Machine-learning estimates, not calculations

Crystal, Theory, Remark, Result
Fm-3m Cs2ZrCl6(111) on I41/amd ThSiO4(100), ML-r2SCAN+rVV10, -, ideal work of separation (W_sep) 0.58 J/m^2
Pnma TiB(001) on C2/m Sc2Si2O7(010), ML-r2SCAN+rVV10, this method failed a lab check: work of separation, ideal work of separation (W_sep) 2.2 J/m^2
Cu2SnTe3(010) on TmAu(110), ML-r2SCAN+rVV10, -, ideal work of separation (W_sep) 1.55 J/m^2
InP(100) on Ba2SnO4(001), ML-r2SCAN+rVV10, -, ideal work of separation (W_sep) 0.93 J/m^2
Pd2Si(0001) on K3P(0001), ML-r2SCAN+rVV10, this method failed a lab check: work of separation, ideal work of separation (W_sep) 0.78 J/m^2
Fm-3m TaN(100) on P42/mnm FeGa3(001), ML-r2SCAN+rVV10, this method failed a lab check: work of separation, ideal work of separation (W_sep) 2.26 J/m^2
R-3m Y2C(10-14) on Fd-3m LiGa(111), ML-r2SCAN+rVV10, -, ideal work of separation (W_sep) 1.42 J/m^2
Nb5Se4(100) on Pb(100), ML-r2SCAN+rVV10, -, ideal work of separation (W_sep) 0.36 J/m^2
ZrTe2(0001) on Ag2ZnSiO4(010), ML-r2SCAN+rVV10, this method failed a lab check: work of separation, ideal work of separation (W_sep) 0.5 J/m^2
Pa-3 PdSb2(100) on Fd-3m TiW(100) [bcc (100)], ML-r2SCAN+rVV10, -, ideal work of separation (W_sep) 2.89 J/m^2
BaMoO3(100) on ScSe(100), ML-r2SCAN+rVV10, -, ideal work of separation (W_sep) 1.78 J/m^2
VC(110) covered by TiAl(101), ML-r2SCAN+rVV10, "this method has passed no lab check, and failed one on pairs that react", separation work 4.76 J/m^2
Fm-3m Rh(111) on I4/mmm ZrH2(101), ML-r2SCAN+rVV10, -, ideal work of separation (W_sep) 3.71 J/m^2
SmRh(100) on Ho(10-10), ML-r2SCAN+rVV10, -, ideal work of separation (W_sep) 3.98 J/m^2
P6/mmm VB2(10-12) on F-43m Li2AgSb(100), ML-r2SCAN+rVV10, this method failed a lab check: work of separation, ideal work of separation (W_sep) 2.26 J/m^2
Fd-3m ZrMo2(100) on R-3m CdCN2(01-12), ML-r2SCAN+rVV10, this method failed a lab check: work of separation, ideal work of separation (W_sep) 2.08 J/m^2
CoSi2(111) on V3Ge(111), ML-r2SCAN+rVV10, -, ideal work of separation (W_sep) 4.97 J/m^2
Ir(111) on Ni(111), ML-r2SCAN+rVV10, -, ideal work of separation (W_sep) 4.88 J/m^2
CaCrO4(101) on MgI2(0001), ML-r2SCAN+rVV10, -, ideal work of separation (W_sep) 0.25 J/m^2
P6/mmm LaGa2(10-12) on Pm-3m VTc(110), ML-r2SCAN+rVV10, -, ideal work of separation (W_sep) 3.28 J/m^2
SrHg(110) on Ni3N(0001), ML-r2SCAN+rVV10, -, ideal work of separation (W_sep) 2.63 J/m^2
Tl(10-10) on Te2O5(001), ML-r2SCAN+rVV10, this method failed a lab check: work of separation, ideal work of separation (W_sep) 0.97 J/m^2
ReB2(10−10) covered by Nb(110), ML-r2SCAN+rVV10, "this method has passed no lab check, and failed one on pairs that react", separation work 5.44 J/m^2
Nb2AlC(10-10) on SrSe(100), ML-r2SCAN+rVV10, this method failed a lab check: work of separation, ideal work of separation (W_sep) 0.7 J/m^2
Fm-3m Au(100) on Fm-3m KCl(100), ML-r2SCAN+rVV10, this method failed a lab check: work of separation, ideal work of separation (W_sep) 0.41 J/m^2
NdMg2(111) on SrMg2N2(0001), ML-r2SCAN+rVV10, this method failed a lab check: work of separation, ideal work of separation (W_sep) 1.55 J/m^2
Ag2F(01-11) on Pd20Te7(01-12), ML-r2SCAN+rVV10, -, ideal work of separation (W_sep) 1.55 J/m^2
CuAu3(111) on KZnF3(100), ML-r2SCAN+rVV10, this method failed a lab check: work of separation, ideal work of separation (W_sep) 0.73 J/m^2
Zr5Si3(10-10) on HfGe2(021), ML-r2SCAN+rVV10, -, ideal work of separation (W_sep) 3 J/m^2
Pnma Cr3C2(001) on Fddd TiGe2(111), ML-r2SCAN+rVV10, -, ideal work of separation (W_sep) 3.31 J/m^2
Ta2AlC(0001) on Ti3O(10-11), ML-r2SCAN+rVV10, -, ideal work of separation (W_sep) 4.5 J/m^2
Tl(10-10) on HfSi2(010), ML-r2SCAN+rVV10, -, ideal work of separation (W_sep) 1.79 J/m^2